Predictions of a model fitted to DFT for materials that may not exist:

At the ML-r²SCAN, quasi-harmonic to first order level, monoclinic Cu₈Pt₁₀Sc₄Zn in P2, #3 shows a r²SCAN orientation-averaged coefficient of linear thermal expansion at 300 K of 11.1 ×10⁻⁶ K⁻¹.
At the ML-HSE06 hybrid DFT level, cubic MgO₄Y₂ in Fd3̄m, #227 shows an estimated band gap of 5.41 eV.
At the ML-r²SCAN+rVV10 with HSE06 band edges level, monolayer GaTe on MoSi2(110) (remark: this method failed a lab check) shows an n-type SBH of 0.49 eV.
According to ML-r²SCAN+rVV10, cubic LuMg(100) grown on hexagonal Lu(0001), coincidence cell 2 (remark: this method failed a lab check) has a work of separation of 2.32 J m⁻².
At the ML-r²SCAN+rVV10 level, monoclinic Cd₂Cl₂P in C2, #5 shows a static ε_r of 12.0.
At the ML-r²SCAN+rVV10 level, a VS₂ contact to single-layer MoSi₂N₄ shows a W_ad (unrelaxed) of 0.32 J m⁻².
According to ML-r²SCAN, quasi-harmonic to first order, orthorhombic lanthanum fluoride in Pnma, #62 has a r²SCAN orientation-averaged coefficient of linear thermal expansion at 300 K of 13.7 ×10⁻⁶ K⁻¹.
At the ML-r²SCAN+rVV10 with HSE06 band edges level, TiAl(101) in contact with Nb₂O₅(110) shows an n-type SBH of 0.30 eV.
According to ML-r²SCAN+U, Cu4LiVCl8 in Cmmm has an effective mass of holes of 2.55 mₑ.
At the ML-r2SCAN meta-GGA level, CaSr3Hf2 in P4/mmm shows a free-carrier plasma frequency of 2.31 eV.
According to ML-r²SCAN, quasi-harmonic to first order, Ag8PdGa7O16 in C2/m has a r²SCAN orientation-averaged coefficient of linear thermal expansion at 300 K of 7.7 ×10⁻⁶ K⁻¹.
At the ML-r²SCAN+rVV10 with HSE06 band edges level, the orthorhombic CaCl₂(010)/cubic TlCl(110) heterojunction shows a band offset VBM(film) − VBM(substrate) of -1.49 eV.
At the ML-r²SCAN+U and HSE06 level, CsK2LuNb2O8 in P-3 shows an ε_∞ of 2.96.
At the ML-r2SCAN meta-GGA level, the (001) surface plane of monoclinic O₃SnTa in C2, #5 shows an E_vac − E_F of 4.18 eV.
At the ML-GGA-PBEsol level, the (100) surface plane of tetragonal Au₂BaSiZn₄ in P4/mmm, #123 shows a surface energy of 0.88 J m⁻².
At the ML-r2SCAN meta-GGA level, the (111) surface plane of cubic Cr₃O₆Ti in Ia3̄, #206 shows a VBM depth below vacuum of 4.74 eV.